Machine-learning estimates for known or invented materials (not simulated directly):

Formula  Symmetry  System  Method  Remark  Result
tetragonal Mg2RhIr5C2  P4/mbm, no. 127  -  ML-r²SCAN  -  formation energy from the elements -0.17 eV atom⁻¹
a-Se67Ga22Si11  -  -  ML-r²SCAN  a learned potential made the glass  low-frequency dielectric constant 9.1
a-SiO2-Al2O3-La2O3 (19.1 mol% Al2O3 and 8.3 mol% La2O3, balance SiO2)  -  -  ML-r²SCAN  a learned potential made the glass  formation energy E_f -3.08 eV atom⁻¹
Pt(001)/orthorhombic perovskite-structured YAlO3(010) interface  -  -  ML-r2SCAN+rVV10  this method failed a lab check  work of separation 2.03 J m⁻²
ReSi/3C-SiC(110) metal-semiconductor junction  -  -  ML-r²SCAN  -  interface energy E_int 2.40 J m⁻²
GaAs/In0.625Ga0.375As heterojunction (substrate: In0.1875Ga0.8125P(001))  -  -  ML-HSE06+SOC  this method failed a lab check  valence band offset (GaAs relative to In0.625Ga0.375As) -0.24 eV
amorphous Zr75Hf18Si7 oxide  -  -  ML-r2SCAN+rVV10  a learned potential made the glass  ΔE_f -3.63 eV atom⁻¹
orthorhombic In5ZnPb6  Immm, no. 71  -  ML-r²SCAN  -  plasma frequency 7.12 eV
monoclinic calcium metasilicate  P2_1/c, no. 14  Co-on-Si substitution, growth conditions giving the lowest defect formation energy  ML-r2SCAN with HSE06 band edges  further charges may be stable  midgap formation energy 1.12 eV
tetragonal HoTaMnRu  P4mm, no. 99  -  ML-r²SCAN  -  plasma frequency 3.65 eV
Tl2ZnHg2S6  Fdd2  -  ML-r²SCAN  -  predicted band gap E_g 0.59 eV
CdHf2Ga3  Pnma  (001) surface  ML-r²SCAN  -  vacuum work function 4.16 eV
Na2Pd(SeO4)2  P-1  -  ML-HSE  -  predicted band gap E_g 3.80 eV
a-Se57Ge22Te21  -  -  ML-r2SCAN+rVV10  a learned potential made the glass  Young's modulus E 15.0 GPa
a-Sc2O3-Al2O3-SiO2-SrO (29.7 mol% Sc2O3, 26.6 mol% Al2O3 and 9.4 mol% SrO, balance SiO2)  -  -  ML-r²SCAN  a learned potential made the glass  predicted energy gap including band tails 4.26 eV
Zr3Ir/InGaAs2(110) metal-semiconductor junction  -  -  ML-r²SCAN  -  interface energy E_int -0.45 J m⁻²
hexagonal Hf2ZrO3  P-62m, no. 189  (11-20)-oriented surface  ML-r²SCAN  -  vacuum work function 3.52 eV
KNbO3/BaGeO3 on NdGaO3(001)  -  -  an ML model of a dielectric-dependent hybrid+SOC  this method failed a lab check  conduction band offset (BaGeO3 relative to KNbO3) -0.96 eV
a-Se58Ge32Te10  -  -  ML-r2SCAN+D3  a learned potential made the glass  predicted electronic band gap ignoring tail states 1.48 eV
bilayer CdTeO3(H2O)  -  -  ML-r2SCAN+rVV10  this method failed a lab check  work of separation 0.353 J m⁻²
rhombohedral CaCO3(10-14)/hexagonal ZnO(10-10)  -  -  ML-r2SCAN+rVV10 with HSE06 band edges  -  valence band offset (CaCO3 relative to ZnO) -0.76 eV
amorphous Y55Al45 oxynitride with 11% N  -  -  ML-HSE  a learned potential made the glass  predicted energy gap including band tails 4.24 eV
TaNi2Cu  Pmmn  -  ML-r²SCAN  -  resistivity ρ at 300 K 20.7 micro-ohm cm
tetragonal Fe8O5(GdO4)(GdO3)3  P-4n2, no. 118  -  ML-r²SCAN  -  conduction-band effective mass 9.2 m_e